Task: estimate the ML-r²SCAN+rVV10 result for the (01-11) surface of Y2TeSe2 in P-3m1 (from the bulk band edges).
Answer: ionization potential (IP) 5.49 eV

Task: estimate the ML-DFT-r2SCAN result for Zr6Ta2C7 in Fm-3m.
Answer: ħω_p 3.54 eV

Q: What does ML-DFT-r2SCAN give for MgGeN<sub>2</sub> (magnesium germanium nitride) in C2/m, monoclinic?
A: The static k value is 11.5.

Q: What does ML-r²SCAN+U give for a (01-15)-oriented Ba<sub>2</sub>FeB<sub>6</sub>O<sub>12</sub> surface in R-3, rhombohedral (from the bulk band edges)?
A: The ionization potential (IP) is 4.75 eV.

Q: What does an ML model of a dielectric-dependent hybrid + spin-orbit coupling give for the interface of β-Al<sub>1.25</sub>Ga<sub>0.75</sub>O<sub>3</sub> with β-Al<sub>0.5</sub>Ga<sub>1.5</sub>O<sub>3</sub>, pseudomorphic on β-Al<sub>0.25</sub>Ga<sub>1.75</sub>O<sub>3</sub>(010) (remark: this method failed a lab check)?
A: The valence band offset E<sub>v</sub>(first layer) − E<sub>v</sub>(second layer) is -0.14 eV.

Q: What does ML-r²SCAN with HSE06 band edges give for TiAl<sub>2</sub>/BeTe(001) (remark: this method failed a lab check)?
A: The electron barrier height is 1.68 eV.

Q: What does ML-DFT-r2SCAN give for BaAl6CrTeO16 in P21/c?
A: The m<sub>e</sub>* is 23.5 m_e.

Q: What does ML-DFT-r2SCAN give for La2Ni3 on BAs(001)?
A: The interface energy is -1.18 J m-2.

Q: What does an ML model of a learned potential give for a-(SiO<sub>2</sub>)<sub>0.734</sub>(Ta<sub>2</sub>O<sub>5</sub>)<sub>0.266</sub>?
A: The density ρ is 4.16 g/cc.

Task: estimate the ML-DFT-r2SCAN result for LiAl<sub>3</sub>Si<sub>2</sub>F<sub>18</sub> in P-3m1, trigonal.
Answer: formation energy from the elements -3.61 eV per atom

Q: What does ML-DFT-r2SCAN give for a-Zr<sub>0.79</sub>Al<sub>0.21</sub>O<sub>1.474</sub>N<sub>0.281</sub> (remark: a learned potential made the glass)?
A: The dielectric constant κ (static) is 22.7.

Task: estimate the ML-r²SCAN+rVV10 result for V<sub>O</sub><sup>×</sup> in Ba<sub>2</sub>PdTiO<sub>6</sub> in P2<sub>1</sub>, monoclinic (under oxygen-rich conditions).
Answer: formation energy 1.76 eV

Task: estimate the ML-HSE06 + spin-orbit coupling result for Al0.9375Ga0.0625As/AlAs0.8125Sb0.1875 on GaAs(001) (remark: this method failed a lab check).
Answer: valence band offset E<sub>v</sub>(first layer) − E<sub>v</sub>(second layer) -0.37 eV

Q: What does ML-r²SCAN with HSE06 band edges give for Ge vacancy in CsCuGeS4 in P42/mnm (in the growth that favours it most) (remark: further charges may be stable)?
A: The energy of defect formation with the Fermi level at the gap centre is 1.68 eV.

Q: What does ML-DFT-r2SCAN give for a (101)-oriented LaFe<sub>2</sub>Sn<sub>2</sub> surface in P4/nmm, tetragonal?
A: The work function Φ is 3.15 eV.

Task: estimate the ML-DFT-r2SCAN result for the dilute limit of Nb doping in Mn (manganese) in I-43m, cubic.
Answer: heat of solution with respect to the pure elemental solute -0.26 eV

Task: estimate the ML-DFT-HSE06 result for Au on La's site in La3Au3Bi4 in I-43d (remark: further charges may be stable).
Answer: acceptor ionization energy (0/−) 0.06 eV

Task: estimate the ML-r²SCAN with HSE06 band edges result for ScGa<sub>3</sub>/β-Ga<sub>2</sub>O<sub>3</sub>(001) (remark: this method failed a lab check).
Answer: electron barrier height -0.04 eV

Q: What does ML-DFT-r2SCAN give for amorphous Sb52Sc48 oxide (remark: a learned potential made the glass)?
A: The ΔE<sub>form</sub> is -2.55 eV per atom.

Q: What does ML-DFT-r2SCAN give for a (010)-oriented Ac<sub>2</sub>NiN surface in Cmcm, orthorhombic?
A: The work function Φ is 2.26 eV.

Q: What does ML-r²SCAN+rVV10 give for CaTa<sub>9</sub>Sb<sub>3</sub>C<sub>6</sub>O<sub>9</sub> in R-3m, rhombohedral?
A: The formation energy from the elements is -1.72 eV per atom.

Task: estimate the ML-DFT-r2SCAN result for a (131)-oriented Sc<sub>5</sub>B<sub>6</sub> surface in Cmmm, orthorhombic.
Answer: work function Φ 3.32 eV

Task: estimate the ML-r²SCAN+rVV10 with HSE06 band edges result for C on As's site in As2Te3 in C2/m (in the growth that favours it most) (remark: further charges may be stable).
Answer: energy of defect formation with the Fermi level at the gap centre 2.69 eV

Q: What does ML-HSE06 + spin-orbit coupling give for the interface of GaP with In<sub>0.1875</sub>Ga<sub>0.8125</sub>As, pseudomorphic on Al<sub>0.9375</sub>Ga<sub>0.0625</sub>As(001) (remark: this method failed a lab check)?
A: The valence band offset E<sub>v</sub>(first layer) − E<sub>v</sub>(second layer) is -0.34 eV.

Q: What does ML-r²SCAN+rVV10 give for InTaS<sub>4</sub> in P1, triclinic?
A: The estimated VBM–CBM gap is 0.49 eV.

Q: What does ML-DFT-HSE06 give for CaAs<sub>6</sub>N<sub>12</sub>H<sub>4</sub> in Cmce, orthorhombic?
A: The electronic part of the relative permittivity (ε<sub>el</sub>) is 4.30.

Q: What does ML-DFT-r2SCAN give for a (0001)-oriented Ca<sub>2</sub>Hf<sub>7</sub>O<sub>16</sub> surface in R-3, rhombohedral (from the bulk band edges)?
A: The ionization potential (IP) is 6.63 eV.

Q: What does ML-DFT-r2SCAN give for MnBAsO in Pmc2<sub>1</sub>, orthorhombic?
A: The estimated VBM–CBM gap is 0.00 eV.

Q: What does ML-r²SCAN with HSE06 band edges give for Mo<sub>2</sub>B/Ga<sub>2</sub>AsSb(110) (remark: this method failed a lab check)?
A: The electron barrier height is 0.03 eV.

Task: estimate the ML-DFT-r2SCAN result for a (20-21)-oriented Fe<sub>4</sub>CoMg surface in P3m1, trigonal.
Answer: surface energy σ 2.09 J m-2

Task: estimate the ML-r²SCAN on a learned potential's paths result for strontium hopping between interstitial positions in SrAl<sub>2</sub>O<sub>4</sub> (strontium aluminate) in P6<sub>3</sub>22, hexagonal (ion charge: 2, path: the easiest).
Answer: activation barrier for hopping 1.11 eV

Task: estimate the ML-DFT-HSE06 result for Fe<sub>Ga</sub> in Ga<sub>3</sub>AlP<sub>4</sub> in I-42m, tetragonal (remark: further charges may be stable).
Answer: acceptor ionization energy (0/−) 0.79 eV